Surrogate-model predictions

## I41md TaAs(101) on I41md TaP(103)
estimated r²SCAN+rVV10 results
ideal work of separation (W_sep): 2.17 J/m^2

## IrO2(110) (P42/mnm)/Al(100) (Fm-3m) interface
estimated r²SCAN+rVV10 results
ideal work of separation (W_sep): 3.98 J/m^2

## Na2S(110) (Fm-3m)/CaSnO3(10-14) (R-3) interface
estimated r²SCAN+rVV10 results
ideal work of separation (W_sep): 0.96 J/m^2

## Li(110) on Mo2N(001) (anti-anatase structure)
estimated r²SCAN+rVV10 results
remark: this method has passed no lab check, and failed one on pairs that react
separation work: 2.29 J/m^2

## KZnF3(110) (Pm-3m)/CuI(110) (F-43m) interface
estimated r²SCAN+rVV10 results
ideal work of separation (W_sep): 0.51 J/m^2

## P-31m Ta2N(0001) on P6222 NbSi2(0001)
estimated r²SCAN+rVV10 results
ideal work of separation (W_sep): 5.1 J/m^2

## F-43m YNiBi(100) on P4/nmm SrHCl(001)
estimated r²SCAN+rVV10 results
ideal work of separation (W_sep): 0.42 J/m^2

## W(110)–CaTiO3(100) (orthorhombic perovskite type) interface
estimated r²SCAN+rVV10 results
remark: this method failed a lab check: a work of adhesion's change between two substrates
separation work: 1.96 J/m^2

## CsAgO(110) (I4/m)/Cs2Se3(010) (Cmc21) interface
estimated r²SCAN+rVV10 results
ideal work of separation (W_sep): 0.31 J/m^2

## CaMgC2O6(21-34) (R-3)/Sn2S3(001) (Pnma) interface
estimated r²SCAN+rVV10 results
ideal work of separation (W_sep): 0.31 J/m^2

## PrPt2(100) (Fd-3m)/Nb3Sn(111) (Pm-3n) interface
estimated r²SCAN+rVV10 results
ideal work of separation (W_sep): 3.48 J/m^2

## LaMg2(100) (Fd-3m)/ThP(100) (Fm-3m) interface
estimated r²SCAN+rVV10 results
ideal work of separation (W_sep): 1.33 J/m^2

## Fe(111) (Im-3m)/ScTe(10-10) (P63/mmc) interface
estimated r²SCAN+rVV10 results
ideal work of separation (W_sep): 2.02 J/m^2

## YbIn(110) (Pm-3m)/PbTi3O7(100) (P21/m) interface
estimated r²SCAN+rVV10 results
remark: this method failed a lab check: work of separation
ideal work of separation (W_sep): 2.13 J/m^2

## Nb3Te4(10-10) (P63/m)/Sb(0001) (R-3m) interface
estimated r²SCAN+rVV10 results
ideal work of separation (W_sep): 0.67 J/m^2

## Zr(10-10) (P63/mmc)/BaHI(001) (P4/nmm) interface
estimated r²SCAN+rVV10 results
remark: this method failed a lab check: work of separation
ideal work of separation (W_sep): 0.73 J/m^2

## Pm-3m SrMg(110) on Pm-3m Sc3InN(100)
estimated r²SCAN+rVV10 results
ideal work of separation (W_sep): 1.42 J/m^2

## P-62m TaN(11-20) on P4/nmm SrTiN2(001)
estimated r²SCAN+rVV10 results
remark: this method failed a lab check: work of separation
ideal work of separation (W_sep): 1.32 J/m^2

## ScRh3(100) (Pm-3m)/ScGe2(010) (Cmcm) interface
estimated r²SCAN+rVV10 results
ideal work of separation (W_sep): 5.14 J/m^2

## IrGe(011) (Pnma)/Tc(0001) (P63/mmc) interface
estimated r²SCAN+rVV10 results
ideal work of separation (W_sep): 3.51 J/m^2

## CoPt(001) (P4/mmm)/HfSiS(001) (P4/nmm) interface
estimated r²SCAN+rVV10 results
ideal work of separation (W_sep): 2.09 J/m^2

## Co2AlSi2(01-11) (P-3m1)/CuGaSe2(110) (I-42d) interface
estimated r²SCAN+rVV10 results
remark: this method failed a lab check: work of separation
ideal work of separation (W_sep): 1.13 J/m^2

## NiSb(10-10) (P63/mmc)/Ga(001) (Cmce) interface
estimated r²SCAN+rVV10 results
ideal work of separation (W_sep): 1.36 J/m^2

## Pt(110) (Fm-3m)/Ta3B2(110) (P4/mbm) interface
estimated r²SCAN+rVV10 results
ideal work of separation (W_sep): 5.79 J/m^2

## Hf5Al3N(10-10) (P63/mcm)/PbTiO3(100) (P4mm) interface
estimated r²SCAN+rVV10 results
remark: this method failed a lab check: work of separation
ideal work of separation (W_sep): 2.11 J/m^2

## TaTe4(100) (P4/mcc)/Au(110) (Fm-3m) interface
estimated r²SCAN+rVV10 results
ideal work of separation (W_sep): 1.02 J/m^2

## Pmmn Cu3Sn(001) on I4/mmm SrGa4(103)
estimated r²SCAN+rVV10 results
ideal work of separation (W_sep): 1.53 J/m^2

## Ag(111) (Fm-3m)/Si2N2O(100) (Cmc21) interface
estimated r²SCAN+rVV10 results
remark: this method failed a lab check: work of separation
ideal work of separation (W_sep): 1.74 J/m^2

## Cmcm Pd3Te2(010) on I4/m Ti5Se4(110)
estimated r²SCAN+rVV10 results
ideal work of separation (W_sep): 1.43 J/m^2

## IrO2(110) (P42/mnm)/Ti3AlC(100) (Pm-3m) interface
estimated r²SCAN+rVV10 results
ideal work of separation (W_sep): 4.79 J/m^2

## Cu2ZnSnSe4(100) (I-4)/KNbO3(100) (Amm2) interface
estimated r²SCAN+rVV10 results
ideal work of separation (W_sep): 0.34 J/m^2

## P4/nmm TaMoN(001) on Cmc21 Gd3GaO6(110)
estimated r²SCAN+rVV10 results
remark: this method failed a lab check: work of separation
ideal work of separation (W_sep): 1.2 J/m^2